Estimates, from a fitted model

# ML-estimated volume per atom [Å³]; ML-estimated Debye temperature [K]
Rb<sub>2</sub>AuBr<sub>6</sub> 33, 118
CeEuZn<sub>2</sub>S<sub>5</sub> 22, 277
scandium(III) selenide 24, 297
P21/c H6SeBr2O5 13.5, 212
Mg<sub>5</sub>Si<sub>16</sub>Pt<sub>9.8</sub>Pd<sub>0.2</sub> 16.0, 351
triclinic MoBi<sub>2</sub>Se<sub>6</sub> (P-1) 26, 158
K2B7H5S14 19.7, 236
SrBe<sub>2</sub>Ge<sub>2</sub>O<sub>7</sub> 11.7, 511